Surrogate-model predictions

The N_i defect adjacent to Cu at an interstitial site in h-BN (P63/mmc) was studied in estimated HSE06, where its E_B (neutral) equals 4.93 eV.
The N_i defect immediately neighbouring the La_Ga substitutional defect in wurtzite GaN was studied in estimated HSE06, where its binding energy in the neutral charge state equals 0.26 eV.
A nearest-neighbor pair of Lu on the Hf site and Fe substituting for Hf in HfO2 (Pca21) was studied in ML-predicted HSE06, where its complex binding energy for total charge +1 equals 0.36 eV.
The Cu interstitial paired with Zn occupying one Ge site at nearest-neighbour distance in diamond-cubic Ge (Fd-3m) was studied in ML-estimated HSE06, where its binding energy of the complex formed via Zn_Ge(-2) + Cu_i(+1) → Zn_Ge–Cu_i(-1) equals 0.77 eV.
The Be_In-Te_As pair in In0.5Ga0.5As, with In and Ga in alternate (001) planes (the real alloy is mostly random) was studied in ML-predicted HSE06, where its charge-neutral pair binding energy equals 1.08 eV.
The nearest-neighbour pair of a single Ag atom replacing Ga and one C atom in place of a host As atom in zinc-blende GaAs (F-43m) was studied in surrogate HSE06, where its binding energy for E_F pinned at mid-gap equals -0.38 eV.
A nearest-neighbor pair of scandium on the silicon site and a germanium atom occupying a silicon site in silicon was studied in ML-estimated HSE06, where its binding energy of the pair in charge state 0 equals 0.19 eV.
Within ML-estimated HSE06, the P_Se-Na_i complex in 2H-WSe2 is found to have a binding energy at E_F = mid-gap of 0.53 eV.
The Li_Ga-V_Ga pair in beta-Ga2O3 (C2/m) was studied in ML-HSE06, where its pair binding energy at total charge -1 equals 1.05 eV.
As substituting for O paired with an extra, interstitial H atom in sapphire (Al2O3) was studied in surrogate HSE06, where its binding energy (positive if they attract) (between neutral defects) equals 4.35 eV.
A complex of Sr at a Si site and a Zn atom occupying a C site in 4H-SiC (P63mc) was studied in ML-HSE06, where its binding energy (positive if they attract) (Fermi level at the conduction band's bottom) equals -1.5 eV.
Within surrogate HSE06, La on Al's site next to interstitial O in wurtzite AlN is found to have a binding energy (positive if they attract) (La_Al(+1) + O_i(0) → La_Al–O_i(+1)) of 0.84 eV.
A nearest-neighbor pair of substitutional S on the O sublattice and Al in place of one Ge atom in rutile GeO2 was studied in surrogate HSE06, where its association energy for Al_Ge(-1) + S_O(0) → Al_Ge–S_O(-1) equals -0.03 eV.
A single Na atom replacing Ce next to the Ta_Ce substitutional defect in fluorite CeO2 was studied in ML-predicted HSE06, where its binding energy (positive if they attract) (Na_Ce(0) + Ta_Ce(+1) → Na_Ce–Ta_Ce(+1)) equals 0.62 eV.
Within ML-estimated HSE06, Be on C's site next to interstitial Mn in diamond is found to have a Fermi-level-dependent binding energy at the valence band's top of 4.47 eV.
Arsenic replacing an oxygen atom next to a Ca_Be substitution in wurtzite BeO (P63mc) was studied in surrogate HSE06, where its binding energy with pair and constituents neutral equals 0.54 eV.